A Zn-for-Ga substitution (ZnGa) in Ag3GaS3 (space group #167) was studied in ML-hybrid DFT (HSE06) (remark: further charges may be stable), where its (0/-1) charge transition level above the VBM equals 0.04 eV.
Within ML-r²SCAN+rVV10, NaCa2Ga4(CO3)4(OH)8Cl (space group #129) is found to have a hole eff. mass of 7.8 m₀.
Within ML-DFT (r2SCAN), Ta2TiCoSn (space group #146) is found to have a bulk modulus K of 174 GPa.
largely disordered Be3Ni on amorphous HfSiO4 with 2 O/nm² between them was studied in ML-DFT (r2SCAN) (remark: a learned potential made the glass; this method failed a lab check), where its effective work function equals 4.09 eV.
Y4Bi8Ta3PO28 (space group #10) was studied in ML-DFT (r2SCAN), where its formation energy per atom equals -2.41 eV per atom.
Within ML-r²SCAN+U, Rb2WBr4F2 (space group #12) is found to have a hole eff. mass of 6.6 m₀.
Within ML-DFT (r2SCAN), the (110) face of Ca2ZnUO6 (space group #225) is found to have an E_surf of 0.83 J/m2.
Within ML-DFT (r2SCAN), BaMg3Sc5Cu3 (space group #35) is found to have a bulk modulus K of 45.7 GPa.